Neural-network predictions for real and hypothetical materials (not calculations).

* glassy Si0.66La0.15Ca0.12Al0.07O0.922N0.565: ML-r2SCAN+rVV10 (remark: a learned potential made the glass) cation coordination number (mean) 4.72
* glassy 40HfO2·34BaO·26ZrO2: ML-r2SCAN+rVV10 (remark: a learned potential made the glass) cation coordination number (mean) 6.40